Estimated by a model fitted to DFT

ML-r2SCAN+rVV10 run on orthorhombic HfSi2(010)/rhombohedral Bi(01-12) interface finished: work of separation = 1.81 J/m²
ML-r2SCAN+rVV10 run on Cmcm NiB(010) on P21/m HfSe3(001) (remark: this method failed a lab check: work of separation) finished: work of separation = 0.75 J/m²
ML-r2SCAN+rVV10 run on CuAu(101)/B-terminated aluminium diboride-structured HfB2(0001) stack (remark: this method has passed no lab check, and failed one on pairs that react) finished: work of separation = 3.27 J/m²
ML-r2SCAN+rVV10 run on cubic Cu3Au(100)/monoclinic NbTe2(10-1) interface finished: work of separation = 1.3 J/m²